About these data: all values are estimated by a machine-learned model of the named method and are neither calculated nor measured. Some random noise has been added.

Density functional theory with estimated HSE06 puts the pair binding strength (energy by which the neutral pair lies below its separate neutral constituents) for a defect pair in fluorite CeO2 with interstitial W next to Mg at a site normally held by Ce at 4.19 eV.
What does estimated HSE06 give for the neutral-pair binding energy of the 1NN complex of Cl substituting for O with substitutional Sr on the Ge site in GeO2 (P3121)? about 6.0 eV.
Within estimated HSE06, the complex binding energy (sum of the two neutral formation energies minus that of the neutral pair) for a pair of adjacent defects in C (Fd-3m) comprising a single Hf atom replacing C and the vanadium-on-C substitution comes to 2.34 eV.
[estimated HSE06] The complex binding energy (sum of the two neutral formation energies minus that of the neutral pair) for the nearest-neighbour pair of Al at a site normally held by Ga and substitutional Pd on the Ga site in GaP (F-43m) is 0.6 eV.
Estimated HSE06 predicts the binding energy (separated minus paired, all defects neutral) for the nearest-neighbour configuration of one Cl atom in place of a host S atom and the Te-on-S substitution in monolayer WS2 to be about 0.3 eV.
In estimated HSE06, the binding energy associated with the nearest-neighbour configuration of a single Br atom replacing O and C occupying one Mg site in MgO (Fm-3m) (remark: all defects neutral) is 2.3 eV.
